Properties predicted by machine learning for materials that may not exist

monoclinic Al₂Cr₅InB₃₂ in Pm
functional: ML-r²SCAN
plasma frequency: 1.5 eV

rhombohedral HgGa₄P₄Se in R3m, carbon at the phosphorus position
functional: ML-DD-RSH-CAM
remark: further charges may be stable
transition level above valence band (0/-1): 0.0 eV

trigonal TiZr₃Sn₂C₂ in P3m1
functional: ML-r²SCAN
plasma frequency: 4.6 eV

orthorhombic scandium(III) telluride (001) with a chalcopyrite magnesium germanium arsenide (110) overlayer
functional: ML-r2SCAN+rVV10
remark: this method failed a lab check
work of separation: 0.8 J/m²